Surrogate-model predictions

* rutile GeO2, complex of Ga at an O site and Hf in place of one Ge atom: ML-estimated HSE06 (remark: shallow levels aren't counted) energy of the +5/+3 transition above the valence band top 1.06 eV